# Approximate values from a learned model

When the interface of Ba0.5Ca0.5Sn0.5Ti0.5O3 with SrTi0.5Sn0.5O3, pseudomorphic on BiScO3(001) is calculated with an ML model of a dielectric-dependent hybrid + SOC (remark: this method failed a lab check), the VBO (Ba0.5Ca0.5Sn0.5Ti0.5O3 − SrSn0.5Ti0.5O3) is -0.1 eV.
When the interface of Pb0.5Sr0.5HfO3 with LaScO3, pseudomorphic on BaSnO3(001) is calculated with an ML model of a dielectric-dependent hybrid + SOC (remark: this method failed a lab check), the VBO (Sr0.5Pb0.5HfO3 − LaScO3) is 0.7 eV.
When the interface of β-In0.5Al0.5GaO3 with β-Ga0.5Al1.5O3, pseudomorphic on β-Al0.25Ga1.75O3(−201) is calculated with an ML model of a dielectric-dependent hybrid + SOC (remark: this method failed a lab check), the VBO (β-Al0.5In0.5GaO3 − β-Al1.5Ga0.5O3) is 0.8 eV.
We ran an ML model of a dielectric-dependent hybrid + SOC on K0.5Na0.5TaO3/SrHfO3 on SrTiO3(001) (remark: this method failed a lab check) and found that its VBO (K0.5Na0.5TaO3 − SrHfO3) is 0.1 eV.
When the interface of BiScO3 with Sr0.5Pb0.5Zr0.25Ti0.75O3, pseudomorphic on SrZrO3(001) is calculated with an ML model of a dielectric-dependent hybrid + SOC (remark: this method failed a lab check), the VBO (BiScO3 − Sr0.5Pb0.5Zr0.25Ti0.75O3) is -0.1 eV.
We ran an ML model of a dielectric-dependent hybrid + SOC on KNbO3/Sr0.5Pb0.5ZrO3 on PbSnO3(001) (remark: this method failed a lab check) and found that its VBO (KNbO3 − Sr0.5Pb0.5ZrO3) is -0.7 eV.
We ran an ML model of a dielectric-dependent hybrid + SOC on the interface of β-In0.5Al1.5O3 with β-Al0.75In0.5Ga0.75O3, pseudomorphic on β-Al1.25In0.5Ga0.25O3(010) (remark: this method failed a lab check) and found that its VBO (β-Al1.5In0.5O3 − β-Al0.75In0.5Ga0.75O3) is -0.3 eV.
We ran an ML model of a dielectric-dependent hybrid + SOC on the interface of β-Ga2O3 with β-AlGaO3, pseudomorphic on β-Al1.25Ga0.75O3(001) (remark: this method failed a lab check) and found that its VBO (β-Ga2O3 − β-AlGaO3) is 0.1 eV.